Predictions of a model fitted to DFT for possibly hypothetical materials.

At the ML-DFT-PBEsol level, the (001) surface of CaO₂Y₂ (I4/mmm, No. 139) shows a specific surface energy of 0.67 J m-2.
According to ML-r²SCAN+rVV10, a neutral V_Ge center in Cu₇Ge₄KTe₁₆Zn₄ (I4̄2m, No. 121) (Ge-rich growth conditions) has an E_f of 1.50 eV.
At the ML-r²SCAN+rVV10 level, amorphous B₂O₃/Al₂O₃/Nb₂O₅-doped HfO₂ (9.9 mol% B₂O₃, 8.7 mol% Al₂O₃ and 5.6 mol% Nb₂O₅) (remark: a learned potential made the glass) shows a tensile modulus of 129 GPa.
According to ML-DFT-r2SCAN, the (211) surface of FeGa₂Mn (I4/mmm, No. 139) has a ΔE_H* (r2SCAN) of -0.27 eV.